{"formula": "interface of PbTiO3 with BiY0.5Al0.5O3 on BaTiO3(001)", "xc": "an ML model of a dielectric-dependent hybrid + SOC", "remark": "this method failed a lab check", "conduction band lineup (BiAl0.5Y0.5O3 measured from PbTiO3) [eV]": 0.62}
{"formula": "Li4AlSbO6", "sg": "C2, no. 5", "xc": "ML-DFT-r2SCAN", "isotopically pure average lattice thermal conductivity at 300 K (r2SCAN, BTE) [W/m·K]": 5.7}
{"formula": "Ba2InRuO6", "sg": "Fm-3m", "xc": "ML-DFT-r2SCAN", "remark": "without LO-TO splitting", "highest optical phonon frequency at Γ [cm-1]": 760}
{"formula": "(Cs,Sc)Ox-inserted amorphous SiO2/HfO2 (inserted cations: 75% Cs, 25% Sc)", "xc": "ML-DFT-r2SCAN", "remark": "a learned potential made the glass; this method failed a lab check; the HfO2 is largely crystalline", "threshold voltage shift [V]": -1.746}
{"formula": "HfO2", "sg": "P21/c, no. 14", "case": "point defect Sc_Hf", "xc": "ML-DFT-HSE06", "remark": "further charges may be stable", "E(0/−) - E_VBM [eV]": 0.63}
{"formula": "Y7ScAlCu8", "sg": "Pnma, no. 62", "xc": "ML-DFT-r2SCAN", "K0 [GPa]": 75}
{"formula": "ScRuAuZn", "sg": "Pmmm, no. 47", "xc": "ML-DFT-r2SCAN", "bare plasma frequency ωpl [eV]": 3.69}
{"formula": "Lu7MnTl7BrCl43", "sg": "R-3, no. 148", "xc": "ML-r²SCAN+rVV10", "hole eff. mass [mₑ]": 9.0}
{"formula": "FeNb2O7", "sg": "P1, no. 1", "case": "Nb/Fe site exchange, charge: 0", "xc": "ML-r²SCAN+U", "swap energy ΔE_swap for two nearby atoms [eV]": 0.14}
{"formula": "ordered CdTe0.25Se0.75 (11-20) surface", "sg": "R3m, no. 160", "xc": "ML-DFT-r2SCAN", "VBM depth below vacuum [eV]": 5.67}
{"formula": "Ag4ZnGa2", "sg": "Immm, no. 71", "xc": "ML-DFT-r2SCAN", "formation energy [eV atom⁻¹]": 0.05}
{"formula": "SnO2", "sg": "P42/mnm, no. 136", "case": "point defect Cl_O", "xc": "ML-DFT-HSE06", "remark": "further charges may be stable", "E(+/0) - E_VBM [eV]": 2.85}
{"formula": "tetragonal Th2N2Te(103) covered by half-Heusler LiZnN(110)", "xc": "ML-r²SCAN+rVV10", "remark": "this method failed a lab check", "interfacial work of separation [J m-2]": 1.40}
{"formula": "Ca2Si", "sg": "Pnma", "xc": "ML-DFT-r2SCAN", "remark": "without LO-TO splitting", "highest optical phonon frequency at Γ [cm-1]": 276}
{"formula": "Na9Ca11Bi9Te27S2", "sg": "R3m, no. 160", "xc": "ML-DFT-HSE06", "predicted electronic band gap [eV]": 1.38}
{"formula": "Y24Cu2Au", "sg": "Fmmm, no. 69", "xc": "ML-DFT-r2SCAN", "bare plasma frequency ωpl [eV]": 1.55}
{"formula": "monoclinic La2Si2O7(001) covered by cubic RuAl(110)", "xc": "ML-r²SCAN+rVV10", "remark": "this method failed a lab check", "interfacial work of separation [J m-2]": 1.15}
{"formula": "LuScBi2O6", "sg": "R-3, no. 148", "case": "V_O migration, ion charge: -2, path: the easiest", "xc": "ML-r²SCAN on a learned potential's paths", "migration barrier [eV]": 0.59}
{"formula": "IrSn/6H-SiC(000-1) contact", "xc": "ML-r²SCAN with HSE06 band edges", "remark": "this method failed a lab check", "Schottky barrier height for electrons [eV]": 1.16}
{"formula": "amorphous Y-Nb-Hf-Co alloy (30 at.% Nb, 14 at.% Hf and 12 at.% Co, balance Y)", "xc": "ML-DFT-r2SCAN", "remark": "a learned potential made the glass", "density (d) [g/cm^3]": 6.88}
{"formula": "Ni2Sn4Rh9Au", "sg": "I4/m, no. 87", "xc": "ML-DFT-r2SCAN", "bare plasma frequency ωpl [eV]": 2.93}
{"formula": "Mn2FeCo (1 0 3) surface", "sg": "I-4m2, no. 119", "xc": "ML-DFT-r2SCAN", "vacuum work function [eV]": 4.31}
{"formula": "K2Mg17", "sg": "R-3m, no. 166", "xc": "ML-DFT-r2SCAN", "K0 [GPa]": 29.1}
{"formula": "Pd2N2O7 (1 0 0) surface", "sg": "C2/c, no. 15", "case": "from the bulk band edges", "xc": "ML-DFT-r2SCAN", "VBM depth below vacuum [eV]": 6.56}